Surrogate-model predictions for real and hypothetical materials (not calculations).

amorphous Al19.9Ge19.9O40.9N19.2
functional: an ML model of a learned potential
ρ: 3.55 g/cm³

ABW-type RbAlSiO4, F_O defect
functional: ML-r2SCAN with HSE06 band edges
remark: further charges may be stable
trap level Et − Ev (0/1−): 5.11 eV

amorphous hafnium lanthanum aluminum oxide (Hf0.46La0.29Al0.25O1.73)
functional: ML-r2SCAN with HSE06's shift
remark: a learned potential made the glass; this method failed a lab check
estimated Tauc optical gap: 5.63 eV

amorphous aluminum yttrium hafnium oxide (Al0.59Y0.27Hf0.14O1.57)
functional: ML-r2SCAN+rVV10
remark: a learned potential made the glass
ρ: 4.84 g/cm³

TlInPaBr6 in No. 163, Ge_Pa defect
functional: an ML model of the study of a defect (r2SCAN+rVV10, against HSE06's band edges)
remark: further charges may be stable
defect formation enthalpy at mid-gap EF under the growth conditions most favourable to the defect: 0.78 eV

KNaScInO4 in No. 11
functional: ML-r²SCAN
me*: 0.47 m₀

PbHfxSn1−xO3 (x = 0.75)/KxAg1−xTaO3 (x = 0.5), strained to KTaO3 (001)
functional: an ML model of a dielectric-dependent hybrid + spin-orbit coupling
remark: this method failed a lab check
VBM of the first layer relative to the second layer: 0.55 eV

WTeSe in No. 186, Se_i defect, in the growth regime where the defect forms most readily
functional: ML-r2SCAN with HSE06 band edges
remark: further charges may be stable
energy of defect formation with the Fermi level at the gap centre: 3.60 eV

AuInGeSe3(101) in No. 63
functional: ML-RPBE
RPBE Ead(CO): -0.15 eV

Sb3InTe6 in No. 160
functional: ML-r2SCAN+rVV10
effective mass of holes: 0.279 m₀

single-layer MoS2/a-Si0.7Ge0.3O2 interface
functional: ML-r2SCAN with hybrid band edges
remark: a learned potential made the glass; this method failed a lab check
CBM of the insulator relative to the semiconductor: 2.32 eV

amorphous Zr-P-Ta (8 at.% P and 5 at.% Ta, balance Zr)
functional: ML-r²SCAN
remark: a learned potential made the glass
ρ: 6.84 g/cm³